ML estimates for materials that may not exist

YP2 [Cc, no. 9]
functional: ML-r2SCAN
linear pressure coefficient of Eg: -12 meV/GPa

CdSe2I [P21/c]
functional: ML-r²SCAN+rVV10
linear pressure coefficient of Eg: -25 meV/GPa